# Approximate values from a learned model for possibly hypothetical materials (not calculations)

compound, symmetry, functional, hole effective mass along [001] [m0]
ordered Sr1.5Ca1.5ScP3, "Cmce, #64", ML-r²SCAN+rVV10, 0.47
Na4O8Rh3Y, "R-3m, #166", ML-r2SCAN meta-GGA, 6.5
C4CaMg3O12, "R32, #155", ML-r2SCAN meta-GGA, 11.5
Sr3IrRh2F18, R-3, ML-r2SCAN meta-GGA, 18.0
GdSeBr, P21/c, ML-r²SCAN+rVV10, 0.92
AgMnO12P3Ti, "R3c, #161", ML-r2SCAN meta-GGA, 6.3
KRb2NpO4, Fmmm, ML-r2SCAN meta-GGA, 9.9
Sr4GeP4, P42/nmc, ML-r²SCAN+rVV10, 1.91
CsCaIBr2, I4/mcm, ML-r²SCAN+rVV10, 2.10
Li4MgCdF8, P4122, ML-r2SCAN meta-GGA, 9.3
RbKPbO3, P-4m2, ML-r2SCAN meta-GGA, 4.9
Cs2Mn3O14P4, "Cmc2_1, #36", ML-r2SCAN meta-GGA, 13.8